Please note that all values here are machine-learned estimates of the indicated method's results, not actual calculations or measurements. Some random noise has been added.

When an extra Al atom between lattice sites attached to a vacancy whose nearest neighbours include three Zn in Ge (Fd-3m) (remark: all defects neutral) is treated with surrogate HSE06, the stepwise interstitial binding energy is 4.1 eV.
When one Zr atom in an interstitial position captured by a vacant lattice site in germanium is treated with surrogate HSE06, the pairing energy (isolated neutral defects minus neutral pair, positive if bound) is 3.0 eV.
Estimated total vacancy-dopant binding energy for a complex of one vacancy and three Te and one Ga on adjoining lattice sites in silicon (remark: all defects neutral) (surrogate HSE06): about 9.58 eV.
When one Mn atom in place of a host Si atom and a single Sc interstitial on neighbouring sites in SiGe, ordered as zinc blende (the real alloy is random) is treated with surrogate HSE06, the neutral-pair binding energy is 2.4 eV.
Estimated complex binding energy (sum of the two neutral formation energies minus that of the neutral pair) for Hf at an interstitial site and one Ru atom in place of a host Ge atom side by side in SiGe, ordered as zinc blende (the real alloy is random) (surrogate HSE06): 1.98 eV.
The predicted incremental binding energy (separate cluster and interstitial minus the combined complex, all neutral) for an interstitial O atom bound to the vacancy-dopant cluster Mg2V in silicon, using surrogate HSE06, is 1.93 eV.
Going by surrogate HSE06, the pairwise binding energy for O substituting for Ge next to the Se_Si substitutional defect in SiGe (remark: all defects neutral) should be about 2.1 eV.
With surrogate HSE06, the binding energy (separated minus paired, all defects neutral) for the nearest-neighbour pair of an extra Co atom between lattice sites and the Mo interstitial in germanium is 1.3 eV.
